The numbers that follow are not calculations or measurements: all are machine-learned estimates of what the specified method would give. Some random noise has been added.

The entry for the Er (hcp)/Si(001) heterointerface hosting As on a host lattice site (remark: an idealized interface) records the ML-r2SCAN dopant segregation energy as -1.4 eV.
ML-r2SCAN puts the segregation energy per atom (most stable interface position minus a position inside the semiconductor) for an extra Pt atom between lattice sites where Hf5Ge3 meets Si(001) (remark: an idealized interface) at -2.7 eV.
Q: What is the ML-r2SCAN solute segregation energy (energy with the dopant at its preferred interface site less that with it in the semiconductor) for substitutional As on the Si site at the Si(001) face beneath a layer of amorphous Ta0.9Nb0.1O2.5 (remark: an idealized interface; a learned potential made the glass)? A: -0.9 eV.
This section concerns the MoAl5/Si(111) heterointerface hosting C at an interstitial site (remark: an idealized interface), whose segregation energy per atom (most stable interface position minus a position inside the semiconductor) in ML-r2SCAN is about -3.77 eV.
When the F interstitial at the interface that Ge(111) forms with Ni2Si (remark: an idealized interface) is treated with ML-r2SCAN, the segregation energy (negative when the best interface site is more stable than a site inside the semiconductor) is about -1.19 eV.
For the segregation energy for the Sc interstitial at the plane of contact between TaPd2 and Ge(110) (remark: an idealized interface), the ML-r2SCAN value is -2.8 eV.
When one C atom in an interstitial position at the Bi/Si(111) interface (remark: an idealized interface) is treated with ML-r2SCAN, the interface segregation energy (lowest-energy interface site minus semiconductor bulk site) is -1.01 eV.
Note on the Mg-on-Si substitution at the buried interface of HfGe-covered Si(111) (remark: an idealized interface): bulk-to-interface segregation energy with ML-r2SCAN is -3.2 eV.
Within the ML-r2SCAN approximation, the segregation energy (negative when the best interface site is more stable than a site inside the semiconductor) for the C_Ge substitutional defect at the junction of NiGe and Ge(001) (remark: an idealized interface) takes the value -0.7 eV.
For Pt at an interstitial site where amorphous Ga2O3 meets Si(001) (remark: an idealized interface; a learned potential made the glass), we find the ML-r2SCAN interfacial segregation energy (energy at the preferred interface site, taking the semiconductor interior as zero) to be about -0.74 eV.
Property: best-site segregation energy (interface minus semiconductor interior); system: Mg at a site normally held by Ge at the interface that Ge(110) forms with Ru (hcp) (remark: an idealized interface); ML-r2SCAN value: about -2.3 eV.
The ML-r2SCAN data give the dopant segregation energy (best interface site relative to the semiconductor interior, negative if the interface is preferred) for Se on a host lattice site placed at the Sb-on-Si(111) interface (remark: an idealized interface) as -1.8 eV.
